Rough figures, taken from calculations and perturbed at random

| compound | system | functional | remark | energy of the -2/-3 transition below the conduction band bottom [eV] |
|---|---|---|---|---|
| monoclinic HfO2 | Ta on Hf's site next to interstitial N | approximate HSE06 | Ta_Hf–N_i(-2) can rearrange into a lower defect; Ta_Hf–N_i can rearrange into a lower defect | 0.19 |